Estimates for ideal, clean interfaces

tetragonal CdAs<sub>2</sub> (100) covered by tetragonal MnF<sub>2</sub> (100) by ML-predicted r2SCAN+rVV10 → work per unit area to separate the interface into two free surfaces 0.4 J m-2
cubic SrZrO<sub>3</sub> (110) covered by orthorhombic NiFe<sub>2</sub>O<sub>4</sub> (100) [spinel (110)] by ML-predicted r2SCAN+rVV10 → work per unit area to separate the interface into two free surfaces 3.1 J m-2